# Properties predicted by machine learning for materials that may not exist (not calculations)

SbNaTe3 (R-3)
functional: ML-r²SCAN+rVV10
isotropic average of the lattice thermal conductivity tensor at 300 K without isotopic disorder (phonon Boltzmann equation, r2SCAN meta-GGA): 0.89 W m-1 K-1

Ta2TeO8 (P4/mnc), temperature: 300
functional: ML-r²SCAN+rVV10
isotropic average of the lattice thermal conductivity tensor at 300 K without isotopic disorder (phonon Boltzmann equation, r2SCAN meta-GGA): 14.0 W m-1 K-1

Cu4HfTe4 (P-43m), temperature: 300
functional: ML-r2SCAN meta-GGA
isotropic average of the lattice thermal conductivity tensor at 300 K without isotopic disorder (phonon Boltzmann equation, r2SCAN meta-GGA): 3.4 W m-1 K-1

M'-GdTaO4
functional: ML-r2SCAN meta-GGA
isotropic average of the lattice thermal conductivity tensor at 300 K without isotopic disorder (phonon Boltzmann equation, r2SCAN meta-GGA): 7.2 W m-1 K-1

Ge4O3Se5 (P2), temperature: 300 K
functional: ML-r2SCAN meta-GGA
κL (isotopically pure): 2.42 W m-1 K-1

KLuSiS4 (P21)
functional: ML-r²SCAN+D4
isotropic average of the lattice thermal conductivity tensor at 300 K without isotopic disorder (phonon Boltzmann equation, r2SCAN meta-GGA): 1.12 W m-1 K-1

Pr3BiO6 (P21), temperature: 300
functional: ML-r2SCAN meta-GGA
isotropic average of the lattice thermal conductivity tensor at 300 K without isotopic disorder (phonon Boltzmann equation, r2SCAN meta-GGA): 2.06 W m-1 K-1

Ag2B2TeS3 (C2), temperature: 300 K
functional: ML-r²SCAN+rVV10
κL (isotopically pure): 1.15 W m-1 K-1

Zn21Te7As8S17 (Pma2), at 300 K
functional: ML-r2SCAN meta-GGA
κL (isotopically pure): 5.4 W m-1 K-1

Na2MgNiO4 (Fm-3m), at 300 K
functional: ML-r2SCAN meta-GGA
κL (isotopically pure): 18.4 W m-1 K-1

NaZnCl3 (C2/c), temperature: 300 K
functional: ML-r²SCAN+rVV10
κL (isotopically pure): 0.69 W m-1 K-1

Rb3Ta3Sn2MoBr12O7 (P-1)
functional: ML-r²SCAN+rVV10
isotropic average of the lattice thermal conductivity tensor at 300 K without isotopic disorder (phonon Boltzmann equation, r2SCAN meta-GGA): 0.58 W m-1 K-1

CdGa9B6N3O19 (P-1), temperature: 300
functional: ML-r2SCAN meta-GGA
isotropic average of the lattice thermal conductivity tensor at 300 K without isotopic disorder (phonon Boltzmann equation, r2SCAN meta-GGA): 7.5 W m-1 K-1

Rb2SnF4 (Pnma), temperature: 300 K
functional: ML-r²SCAN+rVV10
κL (isotopically pure): 0.74 W m-1 K-1

AgCdGaSe3 (Cm)
functional: ML-r²SCAN+rVV10
isotropic average of the lattice thermal conductivity tensor at 300 K without isotopic disorder (phonon Boltzmann equation, r2SCAN meta-GGA): 0.99 W m-1 K-1

Pr2O2(O2) (C2/m), temperature: 300 K
functional: ML-r2SCAN meta-GGA
κL (isotopically pure): 11.4 W m-1 K-1

CaSi(BO3)2 (R-3)
functional: ML-r2SCAN meta-GGA
isotropic average of the lattice thermal conductivity tensor at 300 K without isotopic disorder (phonon Boltzmann equation, r2SCAN meta-GGA): 16.8 W m-1 K-1

AlSnBiB2S6O (P-1), temperature: 300 K
functional: ML-r2SCAN meta-GGA
κL (isotopically pure): 1.68 W m-1 K-1

MgInPSe (R3m), temperature: 300 K
functional: ML-r²SCAN+rVV10
κL (isotopically pure): 19.7 W m-1 K-1

SrThBr6 (Pmma), temperature: 300 K
functional: ML-r²SCAN+rVV10
κL (isotopically pure): 0.85 W m-1 K-1

LiAgIn2Te4 (Pc)
functional: ML-r2SCAN meta-GGA
isotropic average of the lattice thermal conductivity tensor at 300 K without isotopic disorder (phonon Boltzmann equation, r2SCAN meta-GGA): 1.96 W m-1 K-1

CaSF (Cmce), temperature: 300 K
functional: ML-r2SCAN meta-GGA
κL (isotopically pure): 3.7 W m-1 K-1

Fe2MoO6 (R3m), temperature: 300 K
functional: ML-r2SCAN meta-GGA
κL (isotopically pure): 3.15 W m-1 K-1

BaZnAsH (P4/nmm)
functional: ML-r2SCAN meta-GGA
isotropic average of the lattice thermal conductivity tensor at 300 K without isotopic disorder (phonon Boltzmann equation, r2SCAN meta-GGA): 4.1 W m-1 K-1